{"compound": "InAlAs2 with an amorphous Al2Ca2O5 overlayer", "method": "ML-r2SCAN with hybrid band edges", "remark": "a learned potential made the glass; this method failed a lab check", "conduction band offset (Al2Ca2O5 relative to InAlAs2) [eV]": 1.84}
{"compound": "single-layer MoS2 with an amorphous SmTaO4 overlayer", "method": "ML-r2SCAN with hybrid band edges", "remark": "a learned potential made the glass; this method failed a lab check; 4f levels left out", "conduction band offset (SmTaO4 relative to MoS2) [eV]": 2.38}
{"compound": "InGaAs2 with an amorphous La0.6Si0.4O1.46N0.16 overlayer", "method": "ML-r2SCAN with hybrid band edges", "remark": "a learned potential made the glass; this method failed a lab check", "conduction band offset (La0.6Si0.4O1.46N0.16 relative to InGaAs2) [eV]": 3.19}
{"compound": "Si with an amorphous La0.7Al0.3O1.5 overlayer", "method": "ML-r2SCAN with hybrid band edges", "remark": "a learned potential made the glass; this method failed a lab check", "conduction band offset (La0.7Al0.3O1.5 relative to Si) [eV]": 1.98}
{"compound": "GaN with an amorphous Ca0.7Zr0.3O1.3 overlayer", "method": "ML-r2SCAN with hybrid band edges", "remark": "a learned potential made the glass; this method failed a lab check", "conduction band offset (Ca0.7Zr0.3O1.3 relative to GaN) [eV]": 1.48}
{"compound": "4H-SiC with an amorphous Ti0.8Sm0.2O1.9 overlayer", "method": "ML-r2SCAN with hybrid band edges", "remark": "a learned potential made the glass; this method failed a lab check; 4f levels left out", "conduction band offset (Ti0.8Sm0.2O1.9 relative to 4H-SiC) [eV]": -0.39}
{"compound": "amorphous Ti0.7Ta0.3O1.56N0.39 on GaN", "method": "ML-r2SCAN with hybrid band edges", "remark": "a learned potential made the glass; this method failed a lab check", "conduction band offset (Ti0.7Ta0.3O1.56N0.39 relative to GaN) [eV]": 0.38}
{"compound": "GaN with an amorphous Al0.5Zr0.5O1.5N0.17 overlayer", "method": "ML-r2SCAN with hybrid band edges", "remark": "a learned potential made the glass; this method failed a lab check", "conduction band offset (Al0.5Zr0.5O1.5N0.17 relative to GaN) [eV]": 1.63}
{"compound": "4H-SiC with an amorphous Hf0.5Al0.5O1.45N0.36 overlayer", "method": "ML-r2SCAN with hybrid band edges", "remark": "a learned potential made the glass; this method failed a lab check", "conduction band offset (Hf0.5Al0.5O1.45N0.36 relative to 4H-SiC) [eV]": 0.67}
{"compound": "Si with an amorphous Si0.6Nd0.4O1.8 overlayer", "method": "ML-r2SCAN with hybrid band edges", "remark": "a learned potential made the glass; this method failed a lab check; 4f levels left out", "conduction band offset (Si0.6Nd0.4O1.8 relative to Si) [eV]": 2.34}
{"compound": "single-layer MoS2 with an amorphous Al0.6Y0.4O1.5 overlayer", "method": "ML-r2SCAN with hybrid band edges", "remark": "a learned potential made the glass; this method failed a lab check", "conduction band offset (Al0.6Y0.4O1.5 relative to MoS2) [eV]": 2.95}
{"compound": "4H-SiC with an amorphous B0.7Mg0.3O1.35 overlayer", "method": "ML-r2SCAN with hybrid band edges", "remark": "a learned potential made the glass; this method failed a lab check", "conduction band offset (B0.7Mg0.3O1.35 relative to 4H-SiC) [eV]": 2.36}
{"compound": "amorphous Mg0.5Be0.5O1.29Zr0.14 on SiGe3", "method": "ML-r2SCAN with hybrid band edges", "remark": "a learned potential made the glass; this method failed a lab check", "conduction band offset (Mg0.5Be0.5O1.29Zr0.14 relative to SiGe3) [eV]": 2.80}
{"compound": "single-layer MoSe2 with an amorphous Ta0.7Tm0.3O2.2 overlayer", "method": "ML-r2SCAN with hybrid band edges", "remark": "a learned potential made the glass; this method failed a lab check; 4f levels left out", "conduction band offset (Ta0.7Tm0.3O2.2 relative to MoSe2) [eV]": 1.18}
{"compound": "SiGe with an amorphous Ga0.9Al0.1O1.09N0.27 overlayer", "method": "ML-r2SCAN with hybrid band edges", "remark": "a learned potential made the glass; this method failed a lab check", "conduction band offset (Ga0.9Al0.1O1.09N0.27 relative to SiGe) [eV]": -0.22}
{"compound": "4H-SiC with an amorphous Mg2P2O7 overlayer", "method": "ML-r2SCAN with hybrid band edges", "remark": "a learned potential made the glass; this method failed a lab check", "conduction band offset (Mg2P2O7 relative to 4H-SiC) [eV]": 3.11}